Machine-learning estimates, not calculations

I4/mmm NbPd3(101) on Fm-3m Co(110) by surrogate r2SCAN+rVV10 => work of separation per unit area 5.13 J/m^2
tetragonal silver gallium sulfide (101) on top of cubic cadmium fluoride (111) by surrogate r2SCAN+rVV10 => work of separation per unit area 0.68 J/m^2
L12 TmIn3(110) on top of orthorhombic dimolybdenum carbide (111) by surrogate r2SCAN+rVV10 => work of separation per unit area 3.16 J/m^2
Pm-3n Nb3Pt(100) on I4/mmm TiGa3(112) by surrogate r2SCAN+rVV10 => work of separation per unit area 4.14 J/m^2
Cu3Au-type NbIr3(111) on top of cubic Sc3InN(111) by surrogate r2SCAN+rVV10 => work of separation per unit area 4.35 J/m^2
orthorhombic Ti9Se2(010) on top of cubic TmMg(110) by surrogate r2SCAN+rVV10 => work of separation per unit area 2.26 J/m^2
YB-terminated yttrium diboride (11−21)–beryllium(0001) interface by surrogate r2SCAN+rVV10 (remark: this method has passed no lab check, and failed one on pairs that react) => interface separation energy 2.93 J/m^2
Mn5Si3-type pentatitanium trisilicide (10-10) on top of tetragonal AgYTe2(001) by surrogate r2SCAN+rVV10 (remark: this method failed a lab check: work of separation) => work of separation per unit area 1.65 J/m^2
hexagonal yttrium diboride (10-11) on top of cubic rubidium sulfide (111) by surrogate r2SCAN+rVV10 (remark: this method failed a lab check: work of separation) => work of separation per unit area 0.67 J/m^2
body-centered cubic tantalum(110) on top of rhombohedral perovskite cesium germanium iodide (11-20) by surrogate r2SCAN+rVV10 (remark: this method failed a lab check: work of separation) => work of separation per unit area 1.68 J/m^2
Al2SiO5(101)–copper(001) interface by surrogate r2SCAN+rVV10 (remark: this method failed a lab check: a work of adhesion's change between two substrates) => interface separation energy 0.85 J/m^2
body-centered tetragonal protactinium(110) on top of monoclinic niobium diarsenide (20-1) by surrogate r2SCAN+rVV10 => work of separation per unit area 3.25 J/m^2